{"compound": "Zr6VCr2SiB4", "space_group": "P-3", "method": "ML-r2SCAN", "formation energy [eV per atom]": -0.52}
{"compound": "KLiZrTe3 (potassium lithium zirconium telluride)", "space_group": "P2_1/m", "method": "ML-r2SCAN+rVV10", "effective hole mass [mₑ]": 0.55}
{"compound": "Y2Co2SiC", "space_group": "Immm", "method": "ML-r2SCAN", "bulk modulus B0 [GPa]": 122}
{"compound": "Ba4CoSn3Te3Se8", "space_group": "C2/m", "method": "ML-r2SCAN+rVV10", "remark": "without LO-TO splitting", "ω_max(Γ) [cm⁻¹]": 259}
{"compound": "β-(Al0.75Ga0.25)2O3/β-Al0.75In0.25GaO3 heterojunction, pseudomorphic on β-Ga2O3(−201)", "method": "an ML model of a dielectric-dependent hybrid+SOC", "remark": "this method failed a lab check", "Ev(first layer) - Ev(second layer) [eV]": -0.42}
{"compound": "YSbS3", "space_group": "R3m", "system": "neutral Y vacancy, Y-rich", "method": "ML-r2SCAN+rVV10", "defect formation energy [eV]": 8.08}
{"compound": "V2H on GaN(10-10)", "method": "ML-r2SCAN with HSE06 band edges", "remark": "this method failed a lab check", "electron barrier height [eV]": 0.73}
{"compound": "CsReO2Br4", "space_group": "P2_1", "method": "ML-r2SCAN", "G [GPa]": 4.40}